Surrogate-model predictions

[ML-predicted r2SCAN+rVV10] orthorhombic Pt₂Ge₃(201)/monoclinic Nb₂Se₃(101̄) stack: work of separation per unit area = 1 J m⁻²
[ML-predicted r2SCAN+rVV10] I4/mmm Hf3Te2(001) on Pnma Sb2S3(100) (remark: this method failed a lab check: work of separation): work of separation per unit area = 0.3 J m⁻²
[ML-predicted r2SCAN+rVV10] interface between Na(110) and Li₂CO₃(001) (zabuyelite structure) (remark: this method failed a lab check: a work of adhesion's change between two substrates): interface separation energy = 0.4 J m⁻²
[ML-predicted r2SCAN+rVV10] pyrochlore Bi₂Ru₂O₇(111)/hexagonal ZnO(0001)A stack (remark: this method failed a lab check: work of separation): work of separation per unit area = 1.8 J m⁻²
[ML-predicted r2SCAN+rVV10] trigonal Ti₂O(0001)/tetragonal TiSb₂(112) stack: work of separation per unit area = 3.3 J m⁻²
[ML-predicted r2SCAN+rVV10] I4/mmm WSi2(101) on Pa-3 ZnSe2(110) (remark: this method failed a lab check: work of separation): work of separation per unit area = 1.9 J m⁻²
[ML-predicted r2SCAN+rVV10] tetragonal Nb₅Se₄(110)/monoclinic Nb₂Se₃(101̄) stack: work of separation per unit area = 0.5 J m⁻²
[ML-predicted r2SCAN+rVV10] D03 LaMg₃(110)/rhombohedral Bi(011̄2) stack: work of separation per unit area = 1.5 J m⁻²
[ML-predicted r2SCAN+rVV10] I41/amd Zr9S2(001) on I4/mmm Cs2HgO2(001) (remark: this method failed a lab check: work of separation): work of separation per unit area = 1.3 J m⁻²
[ML-predicted r2SCAN+rVV10] Cmcm InBr(010) on P42/mnm MgF2(100): work of separation per unit area = 0.2 J m⁻²
[ML-predicted r2SCAN+rVV10] tetragonal Ta₂Ni(110)/cubic CsPbBr₃(100) stack (remark: this method failed a lab check: work of separation): work of separation per unit area = 1.9 J m⁻²
[ML-predicted r2SCAN+rVV10] P6/mmm YSi2(10-10) on Im-3m Li(111): work of separation per unit area = 2 J m⁻²
[ML-predicted r2SCAN+rVV10] P-6m2 MoP(0001) on R-3m KNdS2(0001) (remark: this method failed a lab check: work of separation): work of separation per unit area = 0.6 J m⁻²
[ML-predicted r2SCAN+rVV10] MAX-phase Zr₂InN(0001)/orthorhombic YSi(001) stack: work of separation per unit area = 2.7 J m⁻²
[ML-predicted r2SCAN+rVV10] hexagonal Sm(0001)/tetragonal Hf₂Ge(101) stack: work of separation per unit area = 2.6 J m⁻²
[ML-predicted r2SCAN+rVV10] tetragonal Mo₃B₂(100)/cubic LiZn(100) stack: work of separation per unit area = 3.1 J m⁻²